Learned estimates of DFT results for possibly hypothetical materials (not calculations).

[ML-r2SCAN with HSE06's shift] amorphous Bi39As14Te29Se18 (remark: a learned potential made the glass; this method failed a lab check): estimated Tauc optical gap = 0.88 eV
[ML-r2SCAN+rVV10] HfN(100) contact to monolayer GaTe: unrelaxed W_sep = 1.22 J/m^2